Estimates for ideal, clean interfaces

At the estimated r2SCAN+rVV10 level, R-3m Bi4Se3(0001) on P6/mmm ScB2(11-20) shows a work of separation of 1.8 J/m².